Surrogate-model predictions

When fcc Cu(111)/β-Mo$_{2}$N(101) is calculated with surrogate r2SCAN+rVV10, the work of interfacial separation is 3.73 J/m^2.
We ran surrogate r2SCAN+rVV10 on I-43d Y2C3(100) on R-3m LiPb(10-11) and found that its work of interfacial separation is 1.6 J/m^2.
We ran surrogate r2SCAN+rVV10 on cubic LaSn$_{3}$(111)/orthorhombic Ag$_{2}$GeS$_{3}$(010) (remark: this method failed a lab check: work of separation) and found that its work of interfacial separation is 1.03 J/m^2.
When C15 HfMo$_{2}$(100)/tetragonal Pd$_{4}$Se(001) is calculated with surrogate r2SCAN+rVV10, the work of interfacial separation is 5.55 J/m^2.
When Be(0001)/Ta$_{2}$O$_{5}$(110) (B-type pentoxide structure) is calculated with surrogate r2SCAN+rVV10 (remark: this method failed a lab check: a work of adhesion's change between two substrates), the work of separation (WoS) is 1.07 J/m^2.
We ran surrogate r2SCAN+rVV10 on tetragonal KrF$_{2}$(101)/trigonal Hf$_{2}$N$_{2}$S(01$\bar{1}$1) and found that its work of interfacial separation is 1.77 J/m^2.
We ran surrogate r2SCAN+rVV10 on P63/mmc NiAs(10-10) on P63mc InN(11-20) (remark: this method failed a lab check: work of separation) and found that its work of interfacial separation is 1.5 J/m^2.
When cubic SrZrO$_{3}$(100)/γ-Li$_{3}$PO$_{4}$(101) is calculated with surrogate r2SCAN+rVV10, the work of interfacial separation is 1.29 J/m^2.
When cubic K$_{2}$SnCl$_{6}$(100)/half-Heusler NdPdBi(110) is calculated with surrogate r2SCAN+rVV10, the work of interfacial separation is 0.78 J/m^2.
We ran surrogate r2SCAN+rVV10 on AlB2-type YSi$_{2}$(10$\bar{1}$1)/tetragonal TiH$_{2}$(101) and found that its work of interfacial separation is 1.67 J/m^2.
We ran surrogate r2SCAN+rVV10 on cubic TiN(100)/defect chalcopyrite ZnAl$_{2}$Te$_{4}$(100) (remark: this method failed a lab check: work of separation) and found that its work of interfacial separation is 0.41 J/m^2.
When tetragonal LaOF(101)/rhombohedral Al$_{2}$O$_{3}$(11$\bar{2}$3) is calculated with surrogate r2SCAN+rVV10, the work of interfacial separation is 1.55 J/m^2.